Machine-learning estimates, not calculations

| crystal | space group | case | method | remark | result |
|---|---|---|---|---|---|
| 4H-carborundum | No. 186 | Na_{i}–Ag_{C} | ML-predicted HSE06 | shallow levels aren't counted | ε(-/0) − E_v 1.72 eV |
| alpha-gallium mononitride | - | Sr_{Ga}–Mn_{Ga} | estimated HSE06 | - | binding energy of the complex for (Mn_{Ga}–Sr_{Ga})× formed from Mn_{Ga}• + Sr_{Ga}′ (positive means attraction) 0.91 eV |
| diamond-cubic carbon | No. 227 | Mn–vacancy pair moving on the C sublattice, neutral | surrogate r2SCAN | - | migration barrier 7.52 eV |
| tetragonal zirconium(IV) oxide | No. 137 | interstitial Au (Au_{i}) diffusion, -1 charge state | surrogate HSE06 | - | migration barrier 1.3 eV |